Estimates, from a fitted model

Columns: ML-estimated electrical resistivity [μΩ-cm]; ML-estimated bulk modulus [GPa]
PrRh2Sn2 (I4/mmm, #139): 56 108
Ru0.1Rh0.9 (P63/mmc, #194): 8.8 262
EuPt4B4: 102 197
Au0.07Pd0.93: 12.5 192
YAsNiO: 668 106
ScIn5Ru: 21.3 84
Gd3Tl2Ga7: 32.0 70
YbSi: 63 78
Fe3P4: 242 158
Ni3In4: 13.7 107
Ni3Mg: 23.2 133
KIr8: 14.2 239
Ir0.06Rh0.94: 5.9 273
Zr0.94Ti0.06B2: 9.5 237
LaAl0.9Si1.1: 50 82
ErMg12: 18.7 38.7
HoRe2: 80 210
ZrH1.862Ni0.098: 54 115
Ti2SiC: 25.9 179
SmCrAsO: 2083 87
YRh2Pb: 22.7 134
LaAl0.7Si1.3: 56 78
CaSn0.2Tl0.8: 39.8 34.7
PPt: 52 186